Estimates for ideal, clean interfaces

At the ML-predicted r²SCAN+rVV10 level, the cubic SrPd2(110)/orthorhombic BaSiN2(010) interface (remark: this method failed a lab check: work of separation) shows a W_sep of 1.34 J m-2. At the ML-predicted r²SCAN+rVV10 level, the cubic BaNbO3(110)/orthorhombic YGe(001) interface shows a W_sep of 1.55 J m-2. At the ML-predicted r²SCAN+rVV10 level, a film of cobalt(0001) on caesium chloride-structured ruthenium monosilicide (110) (remark: this method has passed no lab check, and failed one on pairs that react) shows a W_sep of 3.82 J m-2. At the ML-predicted r²SCAN+rVV10 level, I-42d AgGaTe2(110) on F-43m LuNiSb(110) shows a W_sep of 1.75 J m-2. At the ML-predicted r²SCAN+rVV10 level, the cubic lead fluoride (111)/rhombohedral calcium cyanamide (01-12) interface shows a W_sep of 0.85 J m-2. According to ML-predicted r²SCAN+rVV10, the cubic gallium arsenide (110)/tetragonal SrCu2O2(100) interface has a W_sep of 0.7 J m-2. According to ML-predicted r²SCAN+rVV10, a film of scandium(0001) on rhenium diboride-structured rhenium diboride (11−20) (remark: this method has passed no lab check, and failed one on pairs that react) has a W_sep of 4.7 J m-2. According to ML-predicted r²SCAN+rVV10, the tetragonal lanthanum oxybromide (001)/orthorhombic ruthenium diphosphide (101) interface has a W_sep of 0.49 J m-2.